# Approximate values from a learned model (not first-principles results)

With ML-DFT-r2SCAN, we obtain for amorphous Se53B47 oxynitride with 46% N (remark: a learned potential made the glass) a DC dielectric constant of 7.9.
Calculations on Sr on the Nb site in strontium niobium nitride Sr$_{2}$NbN$_{3}$ (C2/c) (at the chemical potential limit most favorable to the defect) with ML-r2SCAN with HSE06 band edges (remark: further charges may be stable) yield a formation energy (E$_{F}$ = E$_{g}$/2) of 3.03 eV.
Calculations on the molybdenum rhenium carbide Mo$_{3}$ReC$_{2}$ (P$\bar{6}$m2) with ML-DFT-r2SCAN yield a plasma frequency ω$_{p}$ of 5.10 eV.
Calculations on N-doped Ru at 900 K with ML-DFT-r2SCAN yield a grain boundary segregation free energy of -1.08 eV.
With ML-HSE06 with spin–orbit coupling, we obtain for an In$_{0.4375}$Al$_{0.5625}$As/In$_{0.125}$Al$_{0.875}$As$_{0.125}$Sb$_{0.875}$ heterostructure, coherently strained to (001)-oriented In$_{0.75}$Al$_{0.25}$As (remark: this method failed a lab check) a valence band offset ΔE$_{v}$ (positive if lower in the second layer) of -0.58 eV.
Calculations on a Hg$_{0.25}$Zn$_{0.25}$Mg$_{0.5}$S/In$_{0.1875}$Al$_{0.375}$Ga$_{0.4375}$P heterostructure, coherently strained to (110)-oriented AlAs$_{0.75}$P$_{0.25}$ with ML-HSE06 with spin–orbit coupling (remark: this method failed a lab check) yield a valence band offset ΔE$_{v}$ (positive if lower in the second layer) of -1.09 eV.
With ML-r2SCAN+rVV10, we obtain for SnAg$_{2}$Te$_{2}$S (Cmc2$_{1}$) a bulk elastic modulus of 47.0 GPa.
Calculations on Cs2TeS4 (C2/m) with ML-DFT-r2SCAN yield a formation enthalpy of -0.76 eV per atom.
With ML-r2SCAN with hybrid band edges, we obtain for the 4H-SiC/a-Ge$_{0.9}$Ba$_{0.1}$O$_{1.9}$ interface (remark: a learned potential made the glass; this method failed a lab check) a conduction band offset (insulator relative to the semiconductor) of 0.07 eV.
Calculations on Ce$_{2}$Ru$_{2}$Sn intermetallic (Cmmm) with ML-DFT-r2SCAN yield a plasma frequency ω$_{p}$ of 2.91 eV.
Calculations on the gallium nitride GaN$_{4}$ (Cc) with ML-DFT-r2SCAN yield a static dielectric constant of 6.05.
Calculations on tetragonal Zr$_{3}$Te (100) on tetragonal TeO$_{2}$ (101) with ML-r2SCAN+rVV10 (remark: this method failed a lab check) yield a work of separation W$_{sep}$ of 4.54 J m-2.